Machine-learning estimates, not calculations

compound; space group; case; method; result
2H-AlN; -; complex formed by an oxygen substitutional on nitrogen and an oxygen interstitial defect (O_N–O_i); ML-HSE; complex binding energy (energy cost of separating the pair) for O_N[+1] + O_i[-2] → (O_N-O_i)[-1] 2.62 eV
alpha-Al2O3; No. 167; complex formed by a silver substitutional on aluminum and an iodine substitutional on oxygen (Ag_Al–I_O); ML-estimated HSE; complex binding energy (energy cost of separating the pair) for Fermi level at the valence band maximum 1.81 eV